Values estimated by a neural network for known or invented materials (not first-principles results).

- AcGaAsO6 (space group P-31c): ML-DFT (r2SCAN) G-modulus 46.2 GPa
- MgIn2SnTe4Se (space group P-1): ML-DFT (r2SCAN) hole effective mass 0.68 m₀
- a-Y0.49Ta0.22Al0.21La0.08O1.72: ML-r2SCAN+rVV10 (remark: a learned potential made the glass) elastic modulus 112 GPa
- Na2CaHfH8 (space group I-4): ML-hybrid DFT (HSE06) predicted electronic band gap 3.56 eV
- a-SiO2/(Tm,W)Ox/a-HfO2 (Tm:W = 50:50 in the interlayer): ML-DFT (r2SCAN) (remark: a learned potential made the glass; this method failed a lab check; the HfO2 is largely crystalline) threshold voltage shift -0.120 V
- NaEuBi2O6 (space group Fm-3m): ML-DFT (r2SCAN) predicted electronic band gap 0.00 eV
- Fm-3m TiN(100) on Pnma YScO3(001), fit 4: ML-r2SCAN+rVV10 (remark: this method failed a lab check) work of separation per unit area 1.70 J m-2
- BaCu4F12 (space group Im-3m): ML-DFT (r2SCAN) G-modulus 49 GPa
- SrPTe3 (space group P21/c), C incorporated on the P sublattice (C_P): ML-r2SCAN+rVV10 with HSE06 band edges (remark: further charges may be stable) acceptor ionization energy (0/-) 0.39 eV
- Mg3Ti6MnO17 (space group Pc): ML-r2SCAN+U bulk modulus B 179 GPa
- Zn4P6ON12 (space group I-43m), Se incorporated on the N sublattice (Se_N): ML-hybrid DFT (HSE06) (remark: further charges may be stable) (+/0) donor level above the valence band 3.87 eV
- SiS2 (space group I-42d), Ca on Si's site, in the growth that favours it most: ML-r2SCAN with HSE06 band edges (remark: further charges may be stable) formation energy for EF in the middle of the band gap 2.34 eV